Estimates, from a fitted model

Columns: ML-estimated forbidden gap [electron-volts]; ML-estimated thermal conductivity κ [W/m·K]; ML-estimated Young's modulus [GPa]; ML-estimated atomic volume [Å³]
TlFeO2 (space group R-3m): 2.03, 3.5, 73, 15.45
Ba0.33Sr1.67ZnWO6: 3.64, 2.3, 147, 12.76
InSb0.99N0.01: 0.13, 9, 54, 33.9
K2Gd1.94Y0.06Sb2Se9: 1.32, 0.73, 34.8, 28.4
FeNaSb: 0.40, 4.2, 58, 21.9
Cr2CuF8: 3.33, 2.6, 70, 12.23
CsGa0.98In0.02Se2: 2.81, 0.9, 22.8, 33.3
ClInO4W: 3.96, 2.7, 54, 17.86
Ni0.9Zn0.1N2O4: 2.88, 3.0, 53, 11.68
RbPt0.06Ge0.94Br3: 2.18, 0.43, 17.0, 34.8
Ga2O12Re3SnTi: 1.63, 2.7, 199, 11.64
Ba4Ge3Se0.9S8.1Cl2: 2.72, 0.68, 41.5, 27.9
Zn0.7Ca0.3O (space group P63mc): 3.79, 6.4, 85, 13.19
CuO3P: 3.62, 2.1, 52, 12.66
RbY0.94Dy0.06Te2O6: 3.61, 1.2, 51, 18.04
Br3K: 2.47, 0.57, 12.2, 33.5
C2F2H8O3Ru: 3.85, 1.5, 23.8, 9.04
Bi9Cs4Cu3Te17: 0.30, 0.51, 37.7, 35.2
Ba4NiO10V2 (space group Cmce): 2.45, 1.8, 103, 15.19
BCl2CsO3Zn2: 6.34, 2.0, 34.0, 22.4
Sn0.25Ge0.75Se: 0.99, 0.8, 40.4, 24.2
K2NO3Cl: 4.57, 1.1, 21.4, 19.16
Mn3P2S8: 2.81, 2.8, 50, 20.9
Tl3PS3.6O0.4: 2.26, 0.35, 19.2, 26.4